Estimated by a model fitted to DFT

cadmium telluride (CdTe), diffusion of cadmium-site tantalum via cadmium vacancies, q=-2 by ML-r²SCAN -> migration barrier 1.46 eV
boron nitride (BN) in F-43m, diffusion of interstitial bromine, zinc-blende, q=+1 by ML-estimated r²SCAN -> migration barrier 2.91 eV
TiO2 in I41/amd, Sc migration by the interstitial mechanism, anatase, charge +3 by surrogate r²SCAN -> migration barrier 1.17 eV
gallium arsenide (GaAs), diffusion of interstitial tantalum, q=+2 by ML-predicted r²SCAN -> migration barrier 1.9 eV
SiC in F-43m, He migration by the interstitial mechanism, 3C, charge +2 by ML-estimated HSE06 -> migration barrier 2.13 eV
zinc oxide (ZnO), diffusion of interstitial arsenic, q=+5 by estimated r²SCAN -> migration barrier 1.99 eV